Values estimated by a neural network:

Within ML-r²SCAN, Zr6U4IrPt7 intermetallic in Cmcm is found to have a heat of formation of -0.93 eV/atom.

Within ML-r2SCAN+rVV10, the monolayer MoSSe (Se side down)/Y(10-10) interface is found to have a work of adhesion W_adh for rigid separation of 1.78 J/m^2.

amorphous 87TeO2–6.8Nb2O5–6.2Bi2O3 (mol%) was studied in ML-r2SCAN+rVV10 (remark: a learned potential made the glass), where its mass density equals 5.81 g/cc.

ordered Sr2MnSn0.25Ge1.75OS6 in Cm was studied in ML-r²SCAN, where its me* equals 2.25 mₑ.

O6Pb2S2Sn in Pnma was studied in ML-r²SCAN, where its hole eff. mass equals 1.81 mₑ.

The (210) facet of cerium manganese phosphide CeMnP in Pnma was studied in ML-r²SCAN, where its workfunction equals 3.05 eV.

the monolayer SnSe2/Pb(100) interface was studied in ML-r2SCAN+rVV10, where its work of adhesion W_adh for rigid separation equals 0.65 J/m^2.

Within ML-r2SCAN+rVV10, Rh3S6Sb in P-1 is found to have a G of 47.9 GPa.

Within ML-RPBE, the (021) surface of Be2Al9Zn6As13S6 in P-1 is found to have a RPBE adsorption energy of N of 0.48 eV.

CuBe2BS4 in Pmn21 (carriers: holes) was studied in ML-HSE06 with spin-orbit coupling where it matters, averaged at 300 K, over all directions, where its direction-averaged hole mass from HSE06 equals 0.89 mₑ.

the magnesium calcium nitride Mg5CaN4 in Cc was studied in ML-r²SCAN, where its me* equals 0.257 mₑ.

Within ML-r2SCAN+rVV10, ordered Mg0.8Zn0.2Se in Cmc2_1 is found to have a hole eff. mass of 1.42 mₑ.

Uranium on the barium site in barium uranium molybdenum oxide Ba24UMo7O48 in P-1 was studied in ML-DD-RSH-CAM (remark: further charges may be stable), where its transition level ε(0/-) measured from the VBM equals 4.32 eV.

Within ML-optB86b-vdW, BeGeAs2 in Pna21 is found to have an estimated band gap Eg of 0.55 eV.

Magnesium diffusion via vacancies in ordered Mg0.25Cd0.25Zn0.5Se in I-42m (ion charge: 1, path: the easiest) was studied in ML-r2SCAN on a learned potential's paths, where its migration energy barrier equals 1.19 eV.

Within ML-r2SCAN+rVV10, the hexagonal Sm(0001)/NaCl-type TbTe(100) interface (remark: this method failed a lab check) is found to have a work of separation (WoS) of 1.55 J/m^2.